Surrogate-model predictions

Calculations on P4/nmm ZrS(001) on I-42m Cu2HgGeS4(001) with estimated r2SCAN+rVV10 (remark: this method failed a lab check: work of separation) yield a work of separation (WoS) of 0.5 J/m^2. Calculations on a CuMnAs(100) [P4/nmm]/Cs(100) [Im3̄m] junction with estimated r2SCAN+rVV10 yield a work of separation (WoS) of 0.72 J/m^2. Calculations on P6/mmm YCu5(10-10) on P6/mmm YB2(10-10) with estimated r2SCAN+rVV10 yield a work of separation (WoS) of 4.23 J/m^2. Calculations on a Ru(0001) [P6₃/mmc]/PdAs₂(111) [Pa3̄] junction with estimated r2SCAN+rVV10 yield a work of separation (WoS) of 3.74 J/m^2. Calculations on Pm-3m ScRh3(100) on Fd-3m YRh2(110) with estimated r2SCAN+rVV10 yield a work of separation (WoS) of 4.09 J/m^2. With estimated r2SCAN+rVV10, we obtain for an In(001) [I4/mmm]/CuS(0001) [P6₃/mmc] junction a work of separation (WoS) of 1.1 J/m^2. Calculations on a LaBr₃(101̄0) [P6₃/m]/BaCl₂(001) [Pnma] junction with estimated r2SCAN+rVV10 yield a work of separation (WoS) of 0.36 J/m^2. Calculations on a Li(110) [Im3̄m]/TbVO₄(110) [I4₁/amd] junction with estimated r2SCAN+rVV10 (remark: this method failed a lab check: work of separation) yield a work of separation (WoS) of 1.69 J/m^2. With estimated r2SCAN+rVV10, we obtain for a ZrPtGe(100) [Pnma]/Ti(101̄1) [P6₃/mmc] junction a work of separation (WoS) of 4.08 J/m^2. Calculations on a Ta₄N₅(001) [I4/m]/MoO₂(001) [P4₂/mnm] junction with estimated r2SCAN+rVV10 yield a work of separation (WoS) of 2.99 J/m^2. With estimated r2SCAN+rVV10, we obtain for a FeCo(110) [Pm3̄m]/Sr(101̄1) [P6₃/mmc] junction a work of separation (WoS) of 2.24 J/m^2. Calculations on a SrO(100) [Fm3̄m]/BiOBr(001) [P4/nmm] junction with estimated r2SCAN+rVV10 yield a work of separation (WoS) of 0.38 J/m^2. Calculations on a Pt₂Si₃(0001) [P6₃/mmc]/RuSi(100) [P2₁3] junction with estimated r2SCAN+rVV10 (remark: this method failed a lab check: work of separation) yield a work of separation (WoS) of 3.16 J/m^2. Calculations on an Al(110) [Fm3̄m]/Ta₂B(101) [I4/mcm] junction with estimated r2SCAN+rVV10 yield a work of separation (WoS) of 3.99 J/m^2. With estimated r2SCAN+rVV10, we obtain for P4/nmm ZrSiS(001) on Fm-3m Pd(110) a work of separation (WoS) of 2.04 J/m^2. Calculations on P6222 NbGe2(0001) on R-3 MgTiO3(01-12) with estimated r2SCAN+rVV10 (remark: this method failed a lab check: work of separation) yield a work of separation (WoS) of 1.29 J/m^2. With estimated r2SCAN+rVV10, we obtain for a ZrGe₂(010) [Cmcm]/SrAgP(101̄0) [P6₃/mmc] junction (remark: this method failed a lab check: work of separation) a work of separation (WoS) of 1.24 J/m^2. Calculations on the Bi(0001)/SiO₂(111) (α-cristobalite structure) interface with estimated r2SCAN+rVV10 (remark: this method failed a lab check: a work of adhesion's change between two substrates) yield an interfacial cleavage energy of 0.3 J/m^2. With estimated r2SCAN+rVV10, we obtain for a GeTe(100) [Fm3̄m]/CaS(100) [Fm3̄m] junction a work of separation (WoS) of 0.61 J/m^2. With estimated r2SCAN+rVV10, we obtain for a Th(100) [Fm3̄m]/SrCO₃(101) [Pnma] junction (remark: this method failed a lab check: work of separation) a work of separation (WoS) of 0.81 J/m^2. Calculations on a Cu(111) [Fm3̄m]/IrF₃(011̄2) [R3̄c] junction with estimated r2SCAN+rVV10 (remark: this method failed a lab check: work of separation) yield a work of separation (WoS) of 1.56 J/m^2. Calculations on P63mc ZnO(0001)A on R-3 MgPSe3(0001) with estimated r2SCAN+rVV10 yield a work of separation (WoS) of 1.08 J/m^2. With estimated r2SCAN+rVV10, we obtain for a ScRh₃(100) [Pm3̄m]/CaGa₂As₂(101̄4) [R3̄m] junction (remark: this method failed a lab check: work of separation) a work of separation (WoS) of 3.13 J/m^2. Calculations on a La(0001) [P6₃/mmc]/TaRu(111) [P4/mmm] junction with estimated r2SCAN+rVV10 yield a work of separation (WoS) of 3.71 J/m^2. With estimated r2SCAN+rVV10, we obtain for the Cu₃Au(111)/AlF₃(011̄2) (rhombohedral trifluoride type) interface (remark: this method failed a lab check: a work of adhesion's change between two substrates) an interfacial cleavage energy of 0.38 J/m^2. With estimated r2SCAN+rVV10, we obtain for the Cu(001)/Ta₂O₅(100) (B-type pentoxide type) interface (remark: this method failed a lab check: a work of adhesion's change between two substrates) an interfacial cleavage energy of 1 J/m^2. Calculations on a ScB₁₂(111) [Fm3̄m]/LaRh₂(111) [Fd3̄m] junction with estimated r2SCAN+rVV10 yield a work of separation (WoS) of 4.47 J/m^2. Calculations on Pm-3m BaMoO3(100) on P6/mmm LaGa2(10-12) with estimated r2SCAN+rVV10 yield a work of separation (WoS) of 2.2 J/m^2. With estimated r2SCAN+rVV10, we obtain for the Ru(0001)/SrVO₃(110) (cubic perovskite type) interface (remark: this method has passed no lab check, and failed one on pairs that react) an interfacial cleavage energy of 1.57 J/m^2. With estimated r2SCAN+rVV10, we obtain for Ni(001) on Co-ended CoSi(111) (FeSi structure) (remark: this method has passed no lab check, and failed one on pairs that react) an interfacial cleavage energy of 4.03 J/m^2. Calculations on a Ba₃SiO₅(001) [I4/mcm]/GeAsSe(001) [Pnna] junction with estimated r2SCAN+rVV10 yield a work of separation (WoS) of 0.41 J/m^2. Calculations on a Rb₂HgO₂(001) [I4/mmm]/BaSnO₃(110) [Pm3̄m] junction with estimated r2SCAN+rVV10 yield a work of separation (WoS) of 0.38 J/m^2.